Surrogate-model predictions

crystal  functional  remark  result
Pm3̄m MgAu(110)/P4/nmm TmOI(001) junction  ML-estimated r2SCAN+rVV10  this method failed a lab check: work of separation  work of separation per unit area 0.49 J/m²
film of Rh(001) on BeAl₂O₄(101)  ML-estimated r2SCAN+rVV10  this method failed a lab check: a work of adhesion's change between two substrates  interface separation energy 1.91 J/m²
P4₂/ncm AuI(001)/F4̄3m ScPtSb(110) junction  ML-estimated r2SCAN+rVV10  -  work of separation per unit area 0.71 J/m²
Fm3̄m PbTe(100)/P4₂/mnm FeF₂(001) junction  ML-estimated r2SCAN+rVV10  -  work of separation per unit area 0.96 J/m²
Pnma MgB₄(101)/F4̄3m HfPdSn(100) junction  ML-estimated r2SCAN+rVV10  -  work of separation per unit area 2.02 J/m²
Pm3̄m Ba₃SnO(110)/Pnma NaMgF₃(001) junction  ML-estimated r2SCAN+rVV10  this method failed a lab check: work of separation  work of separation per unit area 0.46 J/m²
P-31c Ti3O(0001) on R-3c CaCO3(0001)  ML-estimated r2SCAN+rVV10  this method failed a lab check: work of separation  work of separation per unit area 1.82 J/m²
Fm3̄m Rh(100)/I4/mcm Ta₂Ni(110) junction  ML-estimated r2SCAN+rVV10  -  work of separation per unit area 6.24 J/m²
Pm-3m ZrRu(110) on Pnma Sb2Se3(101)  ML-estimated r2SCAN+rVV10  this method failed a lab check: work of separation  work of separation per unit area 2.53 J/m²
P6₃/mmc Cr₂AlC(101̄0)/P6̄m2 LiPd(101̄0) junction  ML-estimated r2SCAN+rVV10  -  work of separation per unit area 2.91 J/m²
P4₁2₁2 SiO₂(001)/R3̄m B(011̄2) junction  ML-estimated r2SCAN+rVV10  -  work of separation per unit area 3.56 J/m²
Fm-3m LaSe(100) on R32 Ni3Se2(01-12)  ML-estimated r2SCAN+rVV10  -  work of separation per unit area 1.17 J/m²
P-62m Yb3Si5(10-11) on Pnma Ru2Si(010)  ML-estimated r2SCAN+rVV10  -  work of separation per unit area 3.38 J/m²
R-3m KErTe2(0001) on P63/m Si3N4(10-10)  ML-estimated r2SCAN+rVV10  -  work of separation per unit area 0.88 J/m²
I4/mmm Ba2SnO4(001) on P63/mmc BN(0001)  ML-estimated r2SCAN+rVV10  -  work of separation per unit area 0.4 J/m²
Pmmn Cu3Ge(001) on Pm-3m Mg3NF3(100)  ML-estimated r2SCAN+rVV10  this method failed a lab check: work of separation  work of separation per unit area 1.18 J/m²
Pm3̄m TbHg(111)/Fd3̄m TiW(100) [bcc (100)] junction  ML-estimated r2SCAN+rVV10  -  work of separation per unit area 2.95 J/m²
Fm3̄m NbC(100)/Pnma Co₂Si(100) junction  ML-estimated r2SCAN+rVV10  -  work of separation per unit area 4.28 J/m²
film of Os(0001) on BaSO₄(100)  ML-estimated r2SCAN+rVV10  this method failed a lab check: a work of adhesion's change between two substrates  interface separation energy 0.65 J/m²
Pnma Ni₂Ge(101)/Pm3̄m LuPd(110) junction  ML-estimated r2SCAN+rVV10  -  work of separation per unit area 3.02 J/m²
P4₂/mnm IrO₂(110)/P6₃/mmc Nb₂AlC(0001) junction  ML-estimated r2SCAN+rVV10  -  work of separation per unit area 5.13 J/m²
Fm3̄m Rh(100)/P6/mmm SrPd₅(101̄0) junction  ML-estimated r2SCAN+rVV10  -  work of separation per unit area 3.64 J/m²
P4₂/mnm V₈N(110)/Pm3̄m RbGeI₃(100) junction  ML-estimated r2SCAN+rVV10  this method failed a lab check: work of separation  work of separation per unit area 1.9 J/m²
I4/mmm SnF₄(001)/Pbca PdS₂(001) junction  ML-estimated r2SCAN+rVV10  -  work of separation per unit area 0.26 J/m²
Fm3̄m Ca(111)/P4₂/mnm IrO₂(101) junction  ML-estimated r2SCAN+rVV10  -  work of separation per unit area 4.1 J/m²
P6₃/mmc RhTe(101̄1)/Cmcm SrSn(010) junction  ML-estimated r2SCAN+rVV10  -  work of separation per unit area 1.42 J/m²
P-6m2 MoC(10-10) on I4/mmm SnF4(001)  ML-estimated r2SCAN+rVV10  this method failed a lab check: work of separation  work of separation per unit area 0.36 J/m²
Fd3̄m MgIn₂S₄(100)/F4̄3m ZnS(100) junction  ML-estimated r2SCAN+rVV10  -  work of separation per unit area 1.77 J/m²
film of Sr(111) on B-terminated ScB₂(0001)  ML-estimated r2SCAN+rVV10  this method has passed no lab check, and failed one on pairs that react  interface separation energy 3.15 J/m²
Pm3̄m TbHg(110)/Fm3̄m HfB₁₂(110) junction  ML-estimated r2SCAN+rVV10  -  work of separation per unit area 3.45 J/m²
P63/mmc Hf(10-10) on Pm-3m ErMg(100)  ML-estimated r2SCAN+rVV10  -  work of separation per unit area 2.62 J/m²
Ccce AuSn₄(010)/P6/mmm HfB₂(0001) junction  ML-estimated r2SCAN+rVV10  -  work of separation per unit area 3.32 J/m²